| compound | space group | system | functional | remark | (+1/0) level relative to the valence band maximum [eV] |
|---|---|---|---|---|---|
| PdSeO3 | P21/m | interstitial C | ML-HSE06 | further charges may be stable | 0.96 |
| rhombohedral MgS | R3m, no. 160 | Si dopant on a Mg site (SiMg) | ML-HSE06 | further charges may be stable | 2.63 |
| Ba2BiSbO6 | R-3 | Bi on Ba's site | ML-r2SCAN with HSE06 band edges | further charges may be stable | 2.06 |
| rhombohedral K2LiAlBr6 | R-3m, no. 166 | K self-interstitial (K(i)) | ML-r2SCAN with HSE06 band edges | further charges may be stable | 3.94 |
| rhombohedral BeGa4As4S | R3m, no. 160 | Ga-on-Be antisite defect (GaBe) | ML-HSE06 | further charges may be stable | 1.59 |
| tetragonal ZnAl2GeN4 | I-42m, no. 121 | Si dopant on an Al site (SiAl) | ML-HSE06 | further charges may be stable | 4.22 |
| monoclinic Sc4SeS5 | C2/m, no. 12 | F dopant on a Se site (FSe) | ML-r2SCAN with HSE06 band edges | further charges may be stable | 0.91 |
| orthorhombic Cu3GeMo2S8 | Cmm2, no. 35 | S self-interstitial (S(i)) | ML-HSE06 | further charges may be stable | 0.37 |
| monoclinic Mg2TaN3 | C2/m, no. 12 | P dopant on a N site (PN) | ML-HSE06 | further charges may be stable | 0.52 |
| hexagonal Ba2HgO3 | P6_3mc, no. 186 | B dopant on a Hg site (BHg) | ML-HSE06 | further charges may be stable | 2.54 |
| cubic Ba2InNbO6 | Fm-3m, no. 225 | K dopant on a Ba site (KBa) | ML-DD-RSH-CAM | further charges may be stable | 1.10 |
| AlSi2BrO5 | C2 | O on Br's site | ML-r2SCAN+rVV10 with HSE06 band edges | further charges may be stable | 0.54 |
| trigonal Mo3Se2S4 | P3m1, no. 156 | Mo-on-Se antisite defect (MoSe) | ML-r2SCAN+rVV10 with HSE06 band edges | further charges may be stable | 0.42 |
| monoclinic CuInSeS | Cc, no. 9 | In-on-Cu antisite defect (InCu) | ML-r2SCAN with HSE06 band edges | further charges may be stable | 0.98 |
| rhombohedral Ge4TeS3 | R3m, no. 160 | I dopant on a Te site (ITe) | ML-DD-RSH-CAM | further charges may be stable | 0.52 |
| TiSiO4 | F-43m | F on O's site | ML-r2SCAN with HSE06 band edges | further charges may be stable | 3.81 |
| tetragonal BaIn2Te4 | P4/nbm, no. 125 | Te-on-Ba antisite defect (TeBa) | ML-r2SCAN+rVV10 with HSE06 band edges | further charges may be stable | 0.39 |
| trigonal CaMgBe4P4 | P-3m1, no. 164 | P-on-Be antisite defect (PBe) | ML-HSE06 | further charges may be stable | 0.96 |
| GdNbO4 | P2/c | interstitial H | ML-DD-RSH-CAM | further charges may be stable | 4.54 |
| post-titanite CaGe2O5 | - | Gd dopant on a Ca site (GdCa) | ML-r2SCAN with HSE06 band edges | further charges may be stable; 4f levels left out | 4.88 |
| monoclinic AgLaO2 | P2_1/c, no. 14 | Mg dopant on an Ag site (MgAg) | ML-HSE06 | further charges may be stable | 2.62 |
| Mg2NF | I41/amd | Al on Mg's site | ML-HSE06 | further charges may be stable | 3.58 |
| triclinic InGa3O6 | P-1, no. 2 | F dopant on an O site (FO) | ML-r2SCAN with HSE06 band edges | further charges may be stable | 3.72 |
| CaY2S4 | Pnma | Tb on Ca's site | ML-HSE06 | further charges may be stable; 4f levels left out | 2.52 |
| BaO | P3221 | K on Ba's site | ML-r2SCAN+rVV10 with HSE06 band edges | further charges may be stable | 0.29 |
| monoclinic P2S2O9 | P2_1/c, no. 14 | C dopant on an O site (CO) | ML-HSE06 | further charges may be stable | 2.28 |
| Sr2InNbO6 | P21/c | Zn on Nb's site | ML-HSE06 | further charges may be stable | 0.89 |
| Pb2Ti3O8 | C2/m | Nb on Ti's site | ML-r2SCAN+rVV10 with HSE06 band edges | further charges may be stable | 2.31 |
| triclinic BaTiInFeSi4O14 | P-1, no. 2 | O vacancy (VO) | ML-HSE06 | further charges may be stable | 3.55 |
| orthorhombic AgInS2 | - | Li dopant on an In site (LiIn) | ML-r2SCAN with HSE06 band edges | further charges may be stable | 0.19 |
| Au3ScO6 | P-1 | Zr on Sc's site | ML-HSE06 | further charges may be stable | 1.91 |
| CaZnF4 | I41/a | S on F's site | ML-r2SCAN with HSE06 band edges | further charges may be stable | 3.32 |